Surrogate-model predictions

{"formula": "Na (110)/NaTaO3 (001)", "xc": "ML-predicted r2SCAN+rVV10", "remark": "this method failed a lab check: a work of adhesion's change between two substrates", "work of separation [J m-2]": 0.78}
{"formula": "rhombohedral Bi4Se3 (0001)/hexagonal CdSe (0001)B interface", "xc": "ML-predicted r2SCAN+rVV10", "remark": "this method failed a lab check: work of separation", "work of separation [J m-2]": 0.52}